Estimated by a model fitted to DFT

Task: estimate the estimated HSE06 result for a complex of a B_In substitution and scandium at an indium site in InGaZnO4 in P2/m (an ordered alloy).
Answer: neutral complex dissociation energy 0.11 eV

Q: What does ML-HSE06 give for a Co atom at an interstitial site beside N replacing an O atom in cuprite (Cu2O) (remark: shallow levels aren't counted)?
A: The +2/+1 ionization level above the VBM is 0.04 eV.